Surrogate-model predictions for known or invented materials.

Calculations on Cr/Si (001) with ML-r2SCAN with HSE06 band edges (remark: this method failed a lab check) yield a Schottky barrier to the conduction band of 0.54 eV.
With ML-DFT-r2SCAN, we obtain for an amorphous SiO2–HfO2 dielectric stack whose Rb–Sr–O interlayer contains 10.9×10¹⁴ cations per square centimetre (50% Rb and 50% Sr) (remark: a learned potential made the glass; this method failed a lab check; the HfO2 is largely crystalline) a ΔVth of -1.766 V.
With ML-RPBE, we obtain for the (100) surface of Ru3AlZn2 (space group Cmmm) an adsorption energy of CO calculated with the RPBE functional of -1.97 eV.
With ML-r2SCAN+rVV10, we obtain for LiInSi2Sb4 (space group I-42m) an estimated VBM–CBM gap of 0.11 eV.
With ML-DFT-r2SCAN, we obtain for Sc8Si3C3 (space group R-3m) a r2SCAN plasma frequency of 1.76 eV.
With ML-r2SCAN+rVV10, we obtain for RbNF (space group C2/m) a hole effective mass of 10.5 m₀.
With ML-r2SCAN with HSE06 band edges, we obtain for oxygen on the cadmium site in Cd5SeO4 (space group I-4m2) (in the growth that favours it most) (remark: further charges may be stable) a defect formation energy at mid-gap of 2.86 eV.
Calculations on FeZrP amorphous alloy (atomic ratio Fe:Zr:P = 78:11:11) with ML-DFT-r2SCAN (remark: a learned potential made the glass; the modulus is about 15% above a fully relaxed glass's) yield a Young's modulus of elasticity of 135 GPa.
Calculations on SrY2O(BO3)2 (space group P63/m) with ML-r2SCAN+rVV10 yield a shear modulus of 52 GPa.
Calculations on amorphous Ta81Zr19 oxide with ML-DFT-r2SCAN (remark: a learned potential made the glass) yield a static relative permittivity of 19.7.
With ML-DFT-r2SCAN, we obtain for SrYAgF6 (space group P-31c) a shear modulus of 13.3 GPa.
Calculations on a film of VNi3 (001) on LuMg (100) with ML-r2SCAN+rVV10 (remark: this method failed a lab check) yield a work of separation of 3.82 J m-2.
Calculations on AgMoTeO6 (space group P-31c) with ML-r2SCAN and HSE06 yield a clamped-ion dielectric permittivity ε(∞) of 5.17.
With an ML model of a learned potential, we obtain for a-GeSiSbTeS (atomic ratio Ge:Si:Sb:Te:S = 21:8:13:15:43) a mass density of 3.72 g/cm^3.
With ML-r2SCAN+rVV10, we obtain for spinel ZnFeCrO4 (space group Imma) an electron band mass of 2.8 m₀.
Calculations on RbTi (space group I41/acd) with ML-DFT-HSE06 yield an estimated VBM–CBM gap of 0.06 eV.